Machine-learning estimates, not calculations

## cubic diamond (carbon), substitutional Cl dopant paired with a substitutional Cl dopant
surrogate HSE06 results
remark: shallow levels aren't counted
(+3/+2) charge transition level above the VBM: 0.83 eV